Estimates from a network trained on simulations for real and hypothetical materials.

We ran ML-r2SCAN, quasi-harmonic to first order on InNi3Hg2 in I41/amd and found that its mean linear thermal expansion at 300 K by r2SCAN is 18 10⁻⁶/K.
We ran ML-r2SCAN, quasi-harmonic to first order on GdPbIn2 in P4/mmm, #123 and found that its mean linear thermal expansion at 300 K by r2SCAN is 18 10⁻⁶/K.
When N2Cu in C2/m is calculated with ML-r2SCAN, the mean linear thermal expansion at 300 K is 21 ppm/K.
When L21 Ir2MnGa is calculated with ML-r2SCAN, the mean linear thermal expansion at 300 K is 9 ppm/K.